Estimated by a model fitted to DFT

TiSi2 (010) (Cmcm) deposited on rhombohedral RbHoS2 (10-14) by surrogate r2SCAN+rVV10 (remark: this method failed a lab check: work of separation) -> interface separation energy 1.2 J m-2
hexagonal Zr (10-11) deposited on rhombohedral NiS (10-11) by surrogate r2SCAN+rVV10 -> interface separation energy 4.1 J m-2
Pm-3m ZrRu(110) on P-3m1 MgI2(0001) by surrogate r2SCAN+rVV10 (remark: this method failed a lab check: work of separation) -> interface separation energy 0.4 J m-2
W (110) (Im-3m) deposited on cubic YbHg (110) by surrogate r2SCAN+rVV10 -> interface separation energy 2.9 J m-2
TiO2 (112) (I41/amd) deposited on tetragonal InGaP2 (112) [zincblende (110)] by surrogate r2SCAN+rVV10 -> interface separation energy 0.4 J m-2
tetragonal Ta2Ni (110) deposited on monoclinic TiS3 (001) by surrogate r2SCAN+rVV10 (remark: this method failed a lab check: work of separation) -> interface separation energy 3.7 J m-2
cubic ZrRu (110) deposited on TaN (11-20) (P-6m2) by surrogate r2SCAN+rVV10 -> interface separation energy 3.9 J m-2
cubic ThP (100) deposited on orthorhombic LaAsTe (101) by surrogate r2SCAN+rVV10 (remark: this method failed a lab check: work of separation) -> interface separation energy 1 J m-2
cubic FeCo (110) deposited on tetragonal IrO2 (110) by surrogate r2SCAN+rVV10 -> interface separation energy 3.1 J m-2
cubic Cu3Au (111) deposited on trigonal Ti2O (0001) by surrogate r2SCAN+rVV10 -> interface separation energy 4 J m-2
orthorhombic TiSi (001) deposited on tetragonal CoPt (100) by surrogate r2SCAN+rVV10 -> interface separation energy 4 J m-2
rhombohedral CuGaO2 (01-12) deposited on tetragonal InGaP2 (100) [zincblende (110)] by surrogate r2SCAN+rVV10 -> interface separation energy 0.6 J m-2
P6/mmm BaAg5(10-10) on Pnma SrNbO3(010) by surrogate r2SCAN+rVV10 -> interface separation energy 1.2 J m-2
cubic LaSn3 (111) deposited on trigonal SiTe2 (10-10) by surrogate r2SCAN+rVV10 -> interface separation energy 0.8 J m-2
tetragonal Ta2Ni (101) deposited on orthorhombic Pd3S (111) by surrogate r2SCAN+rVV10 -> interface separation energy 4.7 J m-2
orthorhombic CaSnO3 (010) deposited on tetragonal LaCuOS (001) by surrogate r2SCAN+rVV10 -> interface separation energy 1.7 J m-2
orthorhombic Ni2Si (001) deposited on cubic ScNiBi (110) by surrogate r2SCAN+rVV10 (remark: this method failed a lab check: work of separation) -> interface separation energy 2.7 J m-2
hexagonal Ti5Si3 (10-10) deposited on tetragonal TiAlN2 (001) [rock salt (100)] by surrogate r2SCAN+rVV10 -> interface separation energy 3.4 J m-2
tetragonal V5Si3 (100) deposited on orthorhombic Ag3Sn (001) by surrogate r2SCAN+rVV10 -> interface separation energy 2.7 J m-2
trigonal Ac2O3 (0001) deposited on orthorhombic NaMgF3 (001) by surrogate r2SCAN+rVV10 -> interface separation energy 1.1 J m-2
orthorhombic SrHfO3 (101) deposited on orthorhombic SiSe2 (010) by surrogate r2SCAN+rVV10 -> interface separation energy 0.4 J m-2
Fm-3m TiN(100) on Pm-3m Ca3SnO(100) by surrogate r2SCAN+rVV10 (remark: this method failed a lab check: work of separation) -> interface separation energy 0.7 J m-2
hexagonal ScB2 (11-20) deposited on TiSi2 (010) (Cmcm) by surrogate r2SCAN+rVV10 -> interface separation energy 3.5 J m-2
tetragonal KAgO (110) deposited on InSe (0001) (P63/mmc) by surrogate r2SCAN+rVV10 -> interface separation energy 0.3 J m-2
cubic LaRh2 (100) deposited on tetragonal Sr4As2O (001) by surrogate r2SCAN+rVV10 (remark: this method failed a lab check: work of separation) -> interface separation energy 1.6 J m-2
cubic SmRh (111) deposited on hexagonal Ti (10-10) by surrogate r2SCAN+rVV10 -> interface separation energy 4.2 J m-2
cubic TiC (100) deposited on cubic PaN (100) by surrogate r2SCAN+rVV10 -> interface separation energy 2.5 J m-2
tetragonal SrNb4O6 (001) deposited on cubic V3Sb (110) by surrogate r2SCAN+rVV10 -> interface separation energy 3 J m-2
trigonal TiS2 (0001) deposited on orthorhombic Mg2SiO4 (100) by surrogate r2SCAN+rVV10 -> interface separation energy 0.5 J m-2
tetragonal SrWO4 (001) deposited on orthorhombic Rb2Se3 (010) by surrogate r2SCAN+rVV10 -> interface separation energy 0.4 J m-2
tetragonal KN3 (112) deposited on cubic Ar (100) by surrogate r2SCAN+rVV10 -> interface separation energy 0.1 J m-2
hexagonal Co (0001) deposited on TiSi2 (001) (Cmcm) by surrogate r2SCAN+rVV10 -> interface separation energy 4 J m-2